# Neural-network predictions for possibly hypothetical materials (not simulated directly)

Mg2HgO3 (R-3m), Mg vacancy defect (VMg), under the most favorable growth conditions for the defect; ML-r2SCAN with HSE06 band edges (remark: further charges may be stable); formation energy with the Fermi level at midgap: 3.61 eV
Na2Te2O5 (C2/c), Br on Te's site, in the growth that favours it most; ML-r2SCAN with HSE06 band edges (remark: further charges may be stable); formation energy with the Fermi level at midgap: 1.92 eV
TaVO5 (P21/c), Mo-for-Ta substitution (Mo_Ta), under the most favorable growth conditions for the defect; ML-r2SCAN with HSE06 band edges (remark: further charges may be stable); formation energy with the Fermi level at midgap: -0.64 eV
titanium orthosilicate (F-43m), Ca-for-Ti substitution (CaTi), under the most favorable growth conditions for the defect; ML-r2SCAN with HSE06 band edges (remark: further charges may be stable); formation energy with the Fermi level at midgap: 3.09 eV
ZnIn2GeAs4 (I-42m), vanadium-for-Zn substitution, under the most favorable growth conditions for the defect; ML-r2SCAN+rVV10 with HSE06 band edges (remark: further charges may be stable); formation energy with the Fermi level at midgap: 1.13 eV
Ag3Ge5As6 (I-43m), Ge vacancy, in the growth that favours it most; ML-r2SCAN+rVV10 with HSE06 band edges (remark: further charges may be stable); formation energy with the Fermi level at midgap: 1.30 eV
PbSnTe2 (P4/mmm), H in an interstitial position (H_i); an ML model of the study of a defect (r2SCAN+rVV10, against HSE06's band edges) (remark: further charges may be stable); formation energy of the defect with the Fermi level at mid-gap, under growth conditions that favour it: 1.61 eV
Mg2Ti3O8 (P63mc), Mn on Mg's site, in the growth that favours it most; ML-r2SCAN with HSE06 band edges (remark: further charges may be stable); formation energy with the Fermi level at midgap: -1.71 eV
LiCd2AlS4 (Pmn21), Li vacancy defect (VLi), under the most favorable growth conditions for the defect; ML-r2SCAN+rVV10 with HSE06 band edges (remark: further charges may be stable); formation energy with the Fermi level at midgap: 0.56 eV
La2W2O9 (Pbcn), Mn in an interstitial position (Mn_i), under the most favorable growth conditions for the defect; ML-r2SCAN with HSE06 band edges (remark: further charges may be stable); formation energy with the Fermi level at midgap: -0.90 eV
K2NaInP2 (Ibam), Sn-for-P substitution (SnP), under the most favorable growth conditions for the defect; ML-r2SCAN+rVV10 with HSE06 band edges (remark: further charges may be stable); formation energy with the Fermi level at midgap: 1.12 eV
scandium aluminate (R3c), Ni in an interstitial position (Ni_i); an ML model of the study of a defect (r2SCAN, against HSE06's band edges) (remark: further charges may be stable); formation energy of the defect with the Fermi level at mid-gap, under growth conditions that favour it: 3.29 eV
Mg3WO6 (R-3), In on Mg's site, in the growth that favours it most; ML-r2SCAN with HSE06 band edges (remark: further charges may be stable); formation energy with the Fermi level at midgap: -0.71 eV
GaAl3P4 (P-43m), Ir on Ga's site; an ML model of the study of a defect (r2SCAN, against HSE06's band edges) (remark: further charges may be stable); formation energy of the defect with the Fermi level at mid-gap, under growth conditions that favour it: 2.83 eV
Ba3Te2O9 (P63/mmc), Cl-for-O substitution (ClO), under the most favorable growth conditions for the defect; ML-r2SCAN with HSE06 band edges (remark: further charges may be stable); formation energy with the Fermi level at midgap: 2.02 eV
Ag3Cu3P2S8 (P1), F-for-S substitution (FS), under the most favorable growth conditions for the defect; ML-r2SCAN with HSE06 band edges (remark: further charges may be stable); formation energy with the Fermi level at midgap: 1.34 eV
Cd3BeTe4 (I-42m), Cd interstitial (Cd_i), under the most favorable growth conditions for the defect; ML-r2SCAN+rVV10 with HSE06 band edges (remark: further charges may be stable); formation energy with the Fermi level at midgap: 2.00 eV
Na3PoF (Pm-3m), interstitial Li; an ML model of the study of a defect (r2SCAN+rVV10, against HSE06's band edges, with one trapped carrier's self-interaction removed) (remark: further charges may be stable); formation energy of the defect with the Fermi level at mid-gap, under growth conditions that favour it: 0.56 eV
CuMnGaS3 (I-42d), Sr-for-Mn substitution (SrMn), under the most favorable growth conditions for the defect; ML-r2SCAN with HSE06 band edges (remark: further charges may be stable); formation energy with the Fermi level at midgap: 1.49 eV
sodium antimony disulfide (C2/c), F-for-S substitution (FS), under the most favorable growth conditions for the defect; ML-r2SCAN with HSE06 band edges (remark: further charges may be stable); formation energy with the Fermi level at midgap: 1.01 eV
Li2AsBS4 (I-4), As vacancy, in the growth that favours it most; ML-r2SCAN with HSE06 band edges (remark: further charges may be stable); formation energy with the Fermi level at midgap: 1.32 eV
SrCdF4 (I41/a), Sr on Cd's site, in the growth that favours it most; ML-r2SCAN with HSE06 band edges (remark: further charges may be stable); formation energy with the Fermi level at midgap: 0.07 eV
LaSbO3 (P21/m), O vacancy, in the growth that favours it most; ML-r2SCAN with HSE06 band edges (remark: further charges may be stable); formation energy with the Fermi level at midgap: 0.97 eV
BiRuSe (P21/c), F-for-Se substitution (FSe), under the most favorable growth conditions for the defect; ML-r2SCAN with HSE06 band edges (remark: further charges may be stable); formation energy with the Fermi level at midgap: 2.28 eV